Estimates for ideal, clean interfaces

[ML-predicted r2SCAN+rVV10] P6/mmm YCo5(10-10) on P4/nmm HfSiS(001): work of separation = 1.8 J/m²
[ML-predicted r2SCAN+rVV10] cubic Ti₃AlC(110) on top of tetragonal Sn(110): work of separation = 3.68 J/m²
[ML-predicted r2SCAN+rVV10] I4/m Ti5Se4(100) on Pm-3m TmAu(110): work of separation = 1.49 J/m²
[ML-predicted r2SCAN+rVV10] orthorhombic HfSi₂(010) on top of tetragonal Nb₃B₂(100): work of separation = 4.23 J/m²